# Estimates from a network trained on simulations for materials that may not exist (not calculations)

Calculations on CoGe(100) covered by tetragonal MoO2(101), coincidence cell 4 with ML-r2SCAN+rVV10 (remark: this method failed a lab check) yield a work of separation per unit area of 2.1 J/m². With ML-r2SCAN with HSE06 band edges, we obtain for NbS/3C-SiC(100) (remark: this method failed a lab check) an n-type Schottky barrier height of 0.1 eV. With ML-r2SCAN+U, we obtain for CoSnNbO6 [P42nm, No. 102] an electron band mass of 2.0 mₑ. Calculations on a neutral platinum vacancy (V_Pt) in CaPt2ZnAl [I-4m2, No. 119] (platinum chemical potential at its upper limit) with ML-r²SCAN yield an energy of formation of 2.3 eV. Calculations on bilayer ThTe3 with ML-r2SCAN+rVV10 (remark: this method failed a lab check) yield a separation energy per unit area of 0.29 J/m². Calculations on Sc6Ti5Fe3Si7Ru15 [P4/mbm, No. 127] with ML-r²SCAN yield a bulk modulus of 205 GPa. With ML-r2SCAN+rVV10 with HSE06 band edges, we obtain for the Re(10-10)–1L-α-In2Se3 (octahedral In down) interface (remark: this method failed a lab check) an n-type Schottky barrier height of 0.1 eV. Calculations on the junction between InGaP (18.75% In) and In0.1875Al0.3125Ga0.5As, pseudomorphic on InP(001) with ML-HSE06+SOC (remark: this method failed a lab check) yield a conduction-band offset (In0.1875Al0.3125Ga0.5As minus In0.1875Ga0.8125P) of 0.0 eV. Calculations on aluminum at the zinc position (Al_Zn) in Cu2ZnGeS4 [I-4, No. 82] with ML-DD-RSH-CAM (remark: further charges may be stable) yield a transition level ε(0/+) measured from the VBM of 2.4 eV. Calculations on Si0.875Sn0.125/Si0.09375Ge0.90625 on Si(001) with ML-HSE06+SOC (remark: this method failed a lab check) yield a conduction-band offset (Si0.09375Ge0.90625 minus Si0.875Sn0.125) of 0.4 eV. Calculations on Zr3O3N2 [Cc] with ML-r²SCAN yield a rigidity modulus of 76 GPa. With ML-r²SCAN, we obtain for an isolated Sc solute atom in La [Fm-3m, No. 225] a heat of solution ΔH_sol from the pure element of 0.4 eV. Calculations on a film of Al(111) on KMgF3(110) with ML-r2SCAN+rVV10 with HSE06 band edges yield an n-type Schottky barrier height of 2.5 eV. With ML-HSE, we obtain for Li5InO4 [P2/m] a predicted bandgap energy of 4.9 eV. Calculations on a film of NiAl(110) on TiSi(001) with ML-r2SCAN+rVV10 (remark: this method failed a lab check) yield an interface separation energy of 2.8 J/m². Calculations on Li(110) on InTaO4(010) (wolframite structure) with ML-r2SCAN+rVV10 (remark: this method failed a lab check) yield an interface separation energy of 2.2 J/m².